Estimates for ideal, clean interfaces

ML-estimated r²SCAN+rVV10 run on GaN(110) [F-43m]/AgCuS(010) [Cmcm] interface finished: work of separation (WoS) = 0.96 J/m2
ML-estimated r²SCAN+rVV10 run on Ce(001) on Ga-ended Ti2GaC(0001) (211 MAX structure) (remark: this method has passed no lab check, and failed one on pairs that react) finished: interfacial cleavage energy = 2.85 J/m2